Estimates from a network trained on simulations for materials that may not exist:

Crystal, Symmetry, Method, Sunlight absorbed by an opaque piece [%]
Co3Cu8NiW, I41/acd, ML-DFT (r2SCAN), 33.4